Estimates from a network trained on simulations for real and hypothetical materials

[ML-r2SCAN+rVV10] cubic CaF2 (111) on top of cubic MgO (100) (remark: this method failed a lab check): work of separation = 0.51 J/m²
[ML-r2SCAN+rVV10] tetragonal MgF2 (101) on top of monoclinic Ag2SiS3 (001) (remark: this method failed a lab check): work of separation = 0.30 J/m²
[ML-r2SCAN+rVV10] hexagonal YSi2 (10-11) on top of cubic GaP (100) (remark: this method failed a lab check): work of separation = 1.57 J/m²
[ML-r2SCAN+rVV10] tetragonal Co2B (101) on top of cubic Au (110), lattice match 2 (remark: this method failed a lab check): work of separation = 3.09 J/m²
[ML-r2SCAN+rVV10] C2/m AlWO4(20-1) on R-3m NaTlO2(10-14) (remark: this method failed a lab check): work of separation = 0.87 J/m²
[ML-r2SCAN+rVV10] tetragonal MgGeAs2 (110) on top of orthorhombic BiGaO3 (100) (remark: this method failed a lab check): work of separation = 1.28 J/m²
[ML-r2SCAN+rVV10] Fm-3m SrO(100) on P-421m BaS3(001) (remark: this method failed a lab check): work of separation = 0.29 J/m²
[ML-r2SCAN+rVV10] hexagonal Zr3Al3C5 (0001) on top of monoclinic NiPS3 (001) (remark: this method failed a lab check): work of separation = 1.63 J/m²
[ML-r2SCAN+rVV10] cubic SrS (100) on top of rhombohedral KHoS2 (0001), lattice match 2 (remark: this method failed a lab check): work of separation = 0.20 J/m²
[ML-r2SCAN+rVV10] cubic LiCl (100) on top of cubic C (100) (remark: this method failed a lab check): work of separation = 0.41 J/m²
[ML-r2SCAN+rVV10] tetragonal LiOH (001) on top of trigonal SrMg2As2 (0001) (remark: this method failed a lab check): work of separation = 0.57 J/m²
[ML-r2SCAN+rVV10] tetragonal SrGa4 (103) on top of orthorhombic TlAgTe (001) (remark: this method failed a lab check): work of separation = 0.97 J/m²
[ML-r2SCAN+rVV10] cubic ZrO2 (110) on top of orthorhombic ScAlN2 (010) [wurtzite (10-10)] (remark: this method failed a lab check): work of separation = 2.26 J/m²
[ML-r2SCAN+rVV10] Fm-3m NiO(100) on P4/mbm Nb3Si2(100) (remark: this method failed a lab check): work of separation = 2.67 J/m²
[ML-r2SCAN+rVV10] tetragonal NbAs (001) on top of tetragonal CuInTe2 (110), lattice match 2 (remark: this method failed a lab check): work of separation = 2.39 J/m²
[ML-r2SCAN+rVV10] Fd-3m LaNi2(110) on Fm-3m KI(100), fit 2 (remark: this method failed a lab check): work of separation = 0.50 J/m²